Surrogate-model predictions

Q: What does ML-r²SCAN+rVV10 give for P3̄m1 Ni₂In₃(011̄1) on Pnma Ca₂Si(100) (remark: this method failed a lab check: work of separation)?
A: The work of separation is 1.4 J/m².

Task: estimate the ML-r²SCAN+rVV10 result for P6̄m2 MoC(101̄1) on Cmcm YGe(010).
Answer: work of separation 3.3 J/m²